Estimates for ideal, clean interfaces

Fd-3m ZnFe2O4(100) on P42/ncm AuBr(001)
functional: estimated r2SCAN+rVV10
interfacial work of separation: 0.35 J m-2

NbRh₃ (100) [Pm3̄m]/BaTiO₃ (100) [P4mm] interface
functional: estimated r2SCAN+rVV10
remark: this method failed a lab check: work of separation
interfacial work of separation: 3.38 J m-2

Pt (100) [Fm3̄m]/CuAl₂ (211) [I4/mcm] interface
functional: estimated r2SCAN+rVV10
interfacial work of separation: 5.08 J m-2

Nb₃Sn (100) [Pm3̄n]/YRh₂ (100) [Fd3̄m] interface
functional: estimated r2SCAN+rVV10
interfacial work of separation: 4.63 J m-2

NbRu (101) [P4/mmm]/SiTe₂ (101̄0) [P3̄m1] interface
functional: estimated r2SCAN+rVV10
interfacial work of separation: 2.46 J m-2

F-43m CdSe(110) on R3c BiAlO3(11-20)
functional: estimated r2SCAN+rVV10
interfacial work of separation: 0.81 J m-2

Ce(111) on CaWO4(112) (scheelite structure)
functional: estimated r2SCAN+rVV10
remark: this method failed a lab check: a work of adhesion's change between two substrates
interfacial work of separation: 1.4 J m-2

MgGeAs₂ (001) [I4̄2d]/In₄Se₃ (010) [Pnnm] interface
functional: estimated r2SCAN+rVV10
interfacial work of separation: 0.49 J m-2

C2/m Sr2Ru3O10(100) on Pm-3m HfIr3(111)
functional: estimated r2SCAN+rVV10
interfacial work of separation: 2.32 J m-2

P-3m1 SrZn2P2(0001) on F-43m InP(111)B
functional: estimated r2SCAN+rVV10
interfacial work of separation: 1.2 J m-2

Pm (0001) [P6₃/mmc]/GeS (100) [Pnma] interface
functional: estimated r2SCAN+rVV10
remark: this method failed a lab check: work of separation
interfacial work of separation: 2.11 J m-2

NbN (100) [Fm3̄m]/CsPbCl₃ (100) [Pm3̄m] interface
functional: estimated r2SCAN+rVV10
remark: this method failed a lab check: work of separation
interfacial work of separation: 0.65 J m-2

Zr₃O (101̄1) [R3̄c]/Cs₂TeBr₆ (100) [Fm3̄m] interface
functional: estimated r2SCAN+rVV10
remark: this method failed a lab check: work of separation
interfacial work of separation: 0.89 J m-2

LuPd (100) [Pm3̄m]/Ba₂ZnN₂ (101) [I4/mmm] interface
functional: estimated r2SCAN+rVV10
remark: this method failed a lab check: work of separation
interfacial work of separation: 0.94 J m-2

Ni₃Se₂ (101̄1) [R32]/Ar (100) [Fm3̄m] interface
functional: estimated r2SCAN+rVV10
remark: this method failed a lab check: work of separation
interfacial work of separation: 0.15 J m-2

In (110) [I4/mmm]/AlNbO₄ (201̄) [C2/m] interface
functional: estimated r2SCAN+rVV10
remark: this method failed a lab check: work of separation
interfacial work of separation: 0.33 J m-2

SrSe (100) [Fm3̄m]/InTaO₄ (010) [P2/c] interface
functional: estimated r2SCAN+rVV10
interfacial work of separation: 0.73 J m-2

Pt (111) [Fm3̄m]/MgAu (111) [Pm3̄m] interface
functional: estimated r2SCAN+rVV10
interfacial work of separation: 2.92 J m-2

film of Os (0001) on Mo₂N (101)
functional: estimated r2SCAN+rVV10
remark: this method has passed no lab check, and failed one on pairs that react
interfacial work of separation: 4.53 J m-2

Fd-3m YIr2(110) on Fd-3m Si(100)
functional: estimated r2SCAN+rVV10
remark: this method failed a lab check: work of separation
interfacial work of separation: 4.13 J m-2

Ir₂P (110) [Fm3̄m]/YB₆ (110) [Pm3̄m] interface
functional: estimated r2SCAN+rVV10
interfacial work of separation: 4.2 J m-2

film of Zn (0001) on corundum-type Ga₂O₃ (0001)
functional: estimated r2SCAN+rVV10
remark: this method failed a lab check: a work of adhesion's change between two substrates
interfacial work of separation: 1.15 J m-2

ScSi (010) [Cmcm]/Zr₃AlN (021) [Cmcm] interface
functional: estimated r2SCAN+rVV10
interfacial work of separation: 2.37 J m-2

NbSb₂ (201̄) [C2/m]/Tm₂O₂S (011̄1) [P3̄m1] interface
functional: estimated r2SCAN+rVV10
remark: this method failed a lab check: work of separation
interfacial work of separation: 1.14 J m-2